ML estimates (not first-principles results)

| crystal | symmetry | system | functional | remark | result |
|---|---|---|---|---|---|
| rhombohedral Ag3VSe3S | R3m, #160 | v_V | ML-HSE06 | further charges may be stable | acceptor level (0/1-) above Ev 0.67 eV |
| tetragonal AgV2F11 | I4/mcm, #140 | - | ML-r²SCAN | - | electron effective mass m* 12.6 m0 |
| rhombohedral Sr3FeScO6 | R-3c, #167 | - | ML-r²SCAN+U and HSE06 | - | optical permittivity ε_opt 3.94 |
| rhombohedral Na3Au3Bi2(0001) slab | R-3m, #166 | - | ML-RPBE | - | DFT (RPBE) adsorption energy for O* 0.90 eV |
| In3Ga4Cu | Pmma | - | ML-r²SCAN | - | plasma frequency ωp 6.98 eV |
| orthorhombic LiTiO(PO4) | Pnma, #62 | (1 0 1) surface plane | ML-r²SCAN+U | - | surface energy 0.89 J m-2 |
| Tl in Ti at 800 K | - | - | ML-r²SCAN | - | grain-boundary segregation free energy ΔG_seg -0.33 eV |
| orthorhombic SrYMg42Zn2Sb2 | Pmc21, #26 | - | ML-r²SCAN | - | heat of formation -0.07 eV atom⁻¹ |